# Properties predicted by machine learning for materials that may not exist (not calculations)

Task: estimate the ML-DD-RSH-CAM result for a S vacancy in ZnSr2S3 (Cc) (remark: further charges may be stable).
Answer: acceptor level (0/1-) above E_v 3.9 eV

Q: What does ML-r2SCAN with HSE06 band edges give for a substitutional H impurity at the Te site in ruthenium ditelluride (RuTe2) (Pa-3) (remark: further charges may be stable)?
A: The acceptor level (0/1-) above E_v is 0.7 eV.

Q: What does ML-r2SCAN+rVV10 with HSE06 band edges give for C on P's site in Hg8P10Se15 (Ima2) (remark: further charges may be stable)?
A: The acceptor level (0/1-) above E_v is 0.4 eV.

Task: estimate the ML-r2SCAN with HSE06 band edges result for interstitial Sr in Sr6Mn3CuO8 (P63/mmc) (remark: further charges may be stable).
Answer: acceptor level (0/1-) above E_v 2.5 eV

Q: What does ML-r2SCAN with HSE06 band edges give for N on O's site in NaPr(WO4)2 (P-1) (remark: further charges may be stable; 4f levels left out)?
A: The acceptor level (0/1-) above E_v is 2.1 eV.

Task: estimate the ML-DFT-HSE06 result for a P antisite on the Ga site in chalcopyrite Ga0.5Al0.5P (remark: further charges may be stable).
Answer: acceptor level (0/1-) above E_v 2.1 eV

Task: estimate the ML-DFT-r2SCAN result for a substitutional Cd impurity at the Ag site in ScAgP2O7 (P21/c) (remark: further charges may be stable).
Answer: acceptor level (0/1-) above E_v 4.1 eV

Q: What does ML-r2SCAN+rVV10 with HSE06 band edges give for a Ga vacancy in Ga2ZnTe3S (P1) (remark: further charges may be stable)?
A: The acceptor level (0/1-) above E_v is 0.5 eV.

Task: estimate the ML-r2SCAN with HSE06 band edges result for a substitutional Zn impurity at the Tm site in double perovskite NbTmBa2O6 (remark: further charges may be stable; 4f levels left out).
Answer: acceptor level (0/1-) above E_v 0.8 eV

Q: What does ML-DFT-HSE06 give for K on Ba's site in BaCa2Si3O9 (P-1) (remark: further charges may be stable)?
A: The acceptor level (0/1-) above E_v is 0.9 eV.

Task: estimate the ML-DFT-HSE06 result for a substitutional Li impurity at the Mg site in AlMg2AgSe4 (I-42m) (remark: further charges may be stable).
Answer: acceptor level (0/1-) above E_v 0.4 eV

Task: estimate the ML-DFT-HSE06 result for a substitutional N impurity at the O site in titanite-type AlCaSiO4F (remark: further charges may be stable).
Answer: acceptor level (0/1-) above E_v 2.8 eV